Surrogate-model predictions

polar orthorhombic HfO2, Cd on Hf's site next to F on O's site
functional: ML-HSE06
remark: shallow levels aren't counted
+2/+1 thermodynamic level (from VBM): 0.36 eV

4H-SiC, As on Si's site next to interstitial Co
functional: ML-predicted HSE06
remark: shallow levels aren't counted
+1/0 charge-state transition energy above the VBM: 2.46 eV

wurtzite GaN (space group P63mc), Mn interstitial directly beside In on the Ga sublattice
functional: ML-HSE06
remark: shallow levels aren't counted
+2/+1 level relative to the VBM: 1.61 eV

monoclinic ZrO2, Cu at a Zr site next to an Y_Zr substitution
functional: ML-estimated HSE06
remark: shallow levels aren't counted
-3/-4 charge-state transition energy above the VBM: 3.29 eV

θ-Al2O3, Sr_Al-N_i pair
functional: ML-HSE06
remark: shallow levels aren't counted
(+1/0) level measured from the valence band maximum: 1.39 eV

diamond cubic Si (space group Fd-3m), chromium interstitial next to a sodium atom at an interstitial site
functional: surrogate HSE06
remark: shallow levels aren't counted
transition level above valence band (+2/+1): 0.66 eV

rutile TiO2, Na on Ti's site next to interstitial C
functional: surrogate HSE06
remark: shallow levels aren't counted
energy of the +3/+1 transition above the valence band top: 0.61 eV